Estimated by a model fitted to DFT

ML-estimated r2SCAN+rVV10 gives cubic Rh2P(111) on monoclinic TaAs2(20-1) a W_sep of 2.25 J m-2. ML-estimated r2SCAN+rVV10 predicts that R-3m B6O(0001) on Pnma LaGaO3(110) has a W_sep of 3.31 J m-2. ML-estimated r2SCAN+rVV10 gives trigonal Sc2C(01-11) on hexagonal MnTe(10-10) (remark: this method failed a lab check: work of separation) a W_sep of 1.36 J m-2. ML-estimated r2SCAN+rVV10 gives P6/mmm NbAu2(10-10) on P63/mmc Tl(10-10) a W_sep of 2.24 J m-2. ML-estimated r2SCAN+rVV10 gives I4/m Ba2CaWO6(110) on F-43m GaAs(110) a W_sep of 0.82 J m-2. ML-estimated r2SCAN+rVV10 predicts that tetragonal TaMoN(001) on hexagonal SrCuAs(0001) (remark: this method failed a lab check: work of separation) has a W_sep of 0.72 J m-2. ML-estimated r2SCAN+rVV10 predicts that orthorhombic TcP3(100) on orthorhombic Si2N2O(110) has a W_sep of 1.53 J m-2. ML-estimated r2SCAN+rVV10 gives I4/m Ti4O5(101) on P4/nmm BiOCl(001) (remark: this method failed a lab check: work of separation) a W_sep of 1.6 J m-2. ML-estimated r2SCAN+rVV10 predicts that trigonal GeO2(10-10) on orthorhombic LaGaO3(110) has a W_sep of 2.35 J m-2. ML-estimated r2SCAN+rVV10 predicts that hexagonal Ti2InN(0001) on cubic Pt(100) has a W_sep of 6.63 J m-2. ML-estimated r2SCAN+rVV10 predicts that trigonal Ti3O(10-10) on hexagonal NiSb(10-10) has a W_sep of 2.8 J m-2. ML-estimated r2SCAN+rVV10 gives hexagonal BaAg5(11-21) on orthorhombic HfSi(210) a W_sep of 1.82 J m-2.